Formula & Space group & Theory & Result \\
\hline
F-43m CdS(110) on P-4m2 CdZnSe2(100) [zincblende (110)], fit 4 & - & ML-r²SCAN+rVV10 & interface dipole -0.02 eV \\
MgAg9Hf2 & P4/mmm & ML-DFT-r2SCAN & imaginary dielectric function ε$_{2}$ (interband only) at 0.5 eV 79 \\